# ML estimates for possibly hypothetical materials (not first-principles results)

Crystal, Space group, System, Functional, Remark, Result
InAl2SnSe6, C2/c, -, ML-r2SCAN+rVV10, -, plasma energy ħω_p 1.2 eV
melt-quenched amorphous Ga23Mg11S66, -, -, an ML model of a learned potential, -, ρ 2.8 g/cm³
"crystalline W3HfC4 electrode on amorphous HfO2, with 2 O/nm² at the interface", -, -, ML-r2SCAN meta-GGA, a learned potential made the glass, unrelaxed work of separation 3.5 J m-2
ML α-In2Se3 (octahedral In down) contacted by Ti2CCl2, -, -, ML-r2SCAN+rVV10, -, unrelaxed work of separation W_sep 0.2 J m-2
C3NV6(01-12) surface, R3, -, an ML model of the study of adsorption in HSE06+D4 (starting from r2SCAN's structures), -, "H* adsorption energy ΔE_ads (hybrid DFT, HSE06+D4) -1.1 eV"
Ge2NaNdO6(112) surface, Pmc21, -, ML-r2SCAN+rVV10, -, surface energy per unit area 1.5 J m-2
Br5Tl2Y(100) surface, Pnma, -, ML-r2SCAN meta-GGA, -, IP 6.3 eV
As4CdGe2Mg, I-4, "point defect V_Mg^{0}, magnesium-rich environment", ML-r2SCAN+rVV10, -, defect formation energy 3.2 eV
"crystalline MoAlN2 electrode on amorphous HfO2, with 2 O/nm² at the interface", -, -, ML-r2SCAN meta-GGA, a learned potential made the glass; this method failed a lab check, effective work function (EWF) 4.2 eV
F6Hg3O2Ti, R-3m, -, ML-r2SCAN+rVV10, -, E_f -2.1 eV/atom
amorphous B37Ge32Sn31 oxide, -, -, ML-r2SCAN+rVV10, a learned potential made the glass, Young's modulus 63 GPa
AuHg2O4P, Pbam, -, ML-r2SCAN meta-GGA, -, clamped-ion permittivity ε_∞ computed with the r2SCAN functional 5.2